{"formula": "Ag₂BeSnS₄", "sg": "I4̄2m", "case": "neutral S monovacancy, S-rich", "xc": "ML-r2SCAN+D4", "E_form [eV]": 1.46}